Estimates from a network trained on simulations:

ML-r²SCAN run on ScGa4N5 (space group Pmn21) finished: high-frequency dielectric constant ε∞ = 5.7